Rough figures, taken from calculations and perturbed at random

rhombohedral LiTaO3, +4 state of interstitial Hf atoms | approximate r2SCAN | migration energy (within the (0 0 1) plane): 4.17 eV
aluminum nitride (space group No. 186), vanadium hopping between interstitial positions, wurtzite, +2 charge state, unpaired electrons: 3 | approximate DFT-HSE06 (remark: r2SCAN's barrier changed by +0.47 eV from the smaller supercell to the larger, so it may not be converged in the cell's size) | migration barrier (within the (0 0 1) plane): 2.73 eV
quartz-type GeO2, interstitial Ni atoms in charge state +1, unpaired electrons: 1 | approximate r2SCAN | long-range migration barrier (along [0 0 1]): 0.36 eV
zinc-blende ZnTe, Cl on interstitial sites [-1] | approximate r2SCAN | long-range migration barrier (in all three dimensions): 1.92 eV
Al (space group Fm-3m), Si hopping via vacancies, fcc, on Al's site, paired with a vacancy of Al | approximate r2SCAN | diffusion barrier (in all three dimensions): 0.48 eV
ZnS (space group F-43m), Ca hopping via vacancies, zinc-blende, on Zn's site, paired with a vacancy of Zn, charge -2 | approximate r2SCAN (remark: The r2SCAN search in 216 sites also met a path whose top is at only about 1.3 eV) | rate-limiting migration barrier (in all three dimensions): 1.12 eV
SiGe (space group F-43m), B migration by the interstitial mechanism, ordered zinc-blende, charge -1 | approximate r2SCAN | hopping barrier for long-range diffusion (in all three dimensions): 0.82 eV
Cu2O (space group Pn-3m), Cr on interstitial sites, q = +1, cuprite, unpaired electrons: 5 | approximate r2SCAN (remark: The search reached its limit of time before it had tried every likely hop, so a lower path is likelier than usual; In HSE06, in the smaller cell, the end of a hop relaxed to below the form that HSE06's barrier counts from, so that barrier may be too low by about 0.2 eV) | diffusion barrier (in all three dimensions): 1.48 eV
GaAs (space group F-43m), Hf migration by the interstitial mechanism, zinc-blende, charge +2, unpaired electrons: 2 | approximate r2SCAN (remark: The search reached its limit of time before it had tried every likely hop, so a lower path is likelier than usual; If the spin changes on the way, to 0 unpaired electrons, the barrier in r2SCAN could be as low as 0.98 eV; If the spin changes on the way, to 0 unpaired electrons, the barrier in HSE06 could be as low as 1.01 eV) | long-range migration barrier (in all three dimensions): 1 eV
HfSiO4, +3 state of Fe_int, zircon-type, unpaired electrons: 5 | approximate r2SCAN | migration barrier (along [0 0 1]): 0.04 eV
cubic BN, Fe_B bound to a nearest-neighbour B vacancy in charge state -3, unpaired electrons: 1 | approximate r2SCAN | energy barrier for diffusion (excluding formation) (in all three dimensions): 4.41 eV
SiC, Fe interstitial with charge +2, 3C | approximate HSE06 (remark: At the highest saddle the closed shell isn't the lowest electronic state; If the spin changes on the way, to 4 unpaired electrons, the barrier in r2SCAN could be as low as 2.76 eV; If the spin changes on the way, to 4 unpaired electrons, the barrier in HSE06 could be as low as 2.55 eV; If the spin changes on the way, to 2 unpaired electrons, the barrier in r2SCAN in the smaller cell could be as low as 2.86 eV) | migration energy (in all three dimensions): 3.54 eV
α-Al2O3, Ga on the Al site paired with a Al vacancy with charge -3 | approximate HSE06 | diffusion barrier (in all three dimensions): 2.24 eV
β-Ga2O3, interstitial Co [+3] | approximate HSE06 (remark: r2SCAN's barrier changed by -0.31 eV from the smaller supercell to the larger, so it may not be converged in the cell's size; At the highest saddle the closed shell isn't the lowest electronic state; If the spin changes on the way, to 4 unpaired electrons, the barrier in r2SCAN in the smaller cell could be as low as 1.05 eV; In r2SCAN, in the smaller cell, this record's own spin lies at only 0.96 eV at the highest saddle of the path with 4 unpaired electrons; If the spin changes on the way, to 2 unpaired electrons, the barrier in r2SCAN could be as low as 0.83 eV; If the spin changes on the way, to 2 unpaired electrons, the barrier in HSE06 could be as low as 0.78 eV; In r2SCAN, in the smaller cell, this record's own spin lies at only 0.80 eV at the highest saddle of the path with 2 unpaired electrons) | migration barrier (along [0 1 0]): 2.03 eV
MgO, +1 state of interstitial Ga atoms, rock-salt | approximate HSE06 | migration barrier (in all three dimensions): 0.94 eV
GaP (space group F-43m), Zn migration by the vacancy mechanism, zinc-blende, on Ga's site, paired with a vacancy of Ga, charge -4 | approximate r2SCAN (remark: The guest and the vacancy have formal charges of one sign, so they may repel, and be kept together only by the definition) | migration enthalpy (in all three dimensions): 2.24 eV